{"formula": "B12Li6Mg9Si2Sn", "sg": "Cmc2_1, orthorhombic", "xc": "ML-DFT-r2SCAN", "E_f [eV per atom]": -0.2}
{"formula": "CuLi6N3Ni2", "sg": "C2/m, monoclinic", "xc": "ML-DFT-PBEsol", "electrical resistivity at 300 K [μΩ cm]": 22}
{"formula": "a-Co53Cu25P6Y16", "xc": "ML-DFT-r2SCAN", "remark": "a learned potential made the glass", "per-atom formation energy [eV per atom]": -0.1}
{"formula": "Au3In/H-terminated diamond(100) stack", "xc": "ML-r2SCAN with HSE06 band edges", "remark": "this method failed a lab check", "electron injection barrier [eV]": 4.9}
{"formula": "Si3SnTe4(010) slab", "sg": "Pmn2_1, orthorhombic", "case": "from the bulk band edges", "xc": "ML-r2SCAN+rVV10", "ionization potential (IP) [eV]": 4.3}
{"formula": "Rb2SSiTe2", "sg": "C2/m, monoclinic", "xc": "ML-r2SCAN+rVV10", "E_f [eV per atom]": -1.0}
{"formula": "KNiSO4·H2O(110) slab", "sg": "Pmn2_1, orthorhombic", "case": "from the bulk band edges", "xc": "ML-r2SCAN+U", "ionization potential (IP) [eV]": 5.9}
{"formula": "AlNiSe4Si", "sg": "I-4, tetragonal", "case": "temperature: 300", "xc": "ML-DFT-r2SCAN", "direction-averaged phonon thermal conductivity of the isotopically pure crystal at 300 K from the Boltzmann transport equation with r2SCAN [W/(m K)]": 5}
{"formula": "Ga2Si3", "sg": "P4/mbm, tetragonal", "xc": "ML-DFT-r2SCAN", "electrical resistivity at 300 K [μΩ cm]": 26}
{"formula": "Mg in the Ag matrix (T = 600 K)", "xc": "ML-DFT-r2SCAN", "Gibbs energy of GB segregation [eV]": -0.1}
{"formula": "F24KNa4Te4Tl3", "sg": "P2_1, monoclinic", "xc": "ML-DFT-HSE06", "predicted energy gap [eV]": 5.5}
{"formula": "Ba3Eu5Ni2Sn5", "sg": "I4/mmm, tetragonal", "xc": "ML-DFT-r2SCAN", "bulk modulus B [GPa]": 33}
{"formula": "Cu3Se2TaTe2", "sg": "Cmm2, orthorhombic", "xc": "ML-DFT-r2SCAN", "hole effective mass mh* [m_e]": 0.6}
{"formula": "CuGa20O48Y11(001) slab", "sg": "C2, monoclinic", "xc": "ML-DFT-r2SCAN", "ionization potential (IP) [eV]": 6.2}
{"formula": "YGa7N8", "sg": "Cm", "xc": "ML-r2SCAN+rVV10", "bulk modulus B [GPa]": 182}
{"formula": "P6_3/mmc CuScO2(11-22) on I-4 ZnAl2Se4(001), fit 2", "xc": "ML-r2SCAN+rVV10 with HSE06 band edges", "VBM of the film relative to the substrate [eV]": -0.3}
{"formula": "CoLaPt4", "sg": "P-6m2, hexagonal", "xc": "ML-DFT-r2SCAN", "Drude plasma energy ħΩ_p [eV]": 3.9}
{"formula": "amorphous SiO2/HfO2 gate stack with 75% Sm–25% Gd oxide dipole layer", "xc": "ML-DFT-r2SCAN", "remark": "a learned potential made the glass; this method failed a lab check; the HfO2 is largely crystalline", "Vth change [V]": -0.49}
{"formula": "N2SiTi4", "sg": "P6_3/mmc, hexagonal", "xc": "ML-DFT-r2SCAN", "predicted energy gap [eV]": 0.0}
{"formula": "Ag16As2Cd4S18Se5", "sg": "Cmc2_1, orthorhombic", "xc": "ML-DFT-r2SCAN", "predicted energy gap [eV]": 0.7}
{"formula": "F48In7Li8Rb16Tl", "sg": "Cmmm, orthorhombic", "xc": "ML-DFT-r2SCAN", "hole effective mass mh* [m_e]": 13}
{"formula": "GeSb2Te4", "sg": "R3m, rhombohedral", "case": "interstitial F atom, at the chemical potential limit most favorable to the defect", "xc": "ML-r2SCAN+rVV10 with HSE06 band edges", "remark": "further charges may be stable", "E_form (EF at midgap) [eV]": 0.6}
{"formula": "Cu", "case": "titanium dissolved at low concentration", "xc": "ML-DFT-r2SCAN", "enthalpy of dissolution of the solute from its elemental form [eV]": 0.3}
{"formula": "Ga4Rh2Sc5(201) slab", "sg": "Pbam, orthorhombic", "xc": "ML-DFT-r2SCAN", "surface formation energy [J/m^2]": 1.5}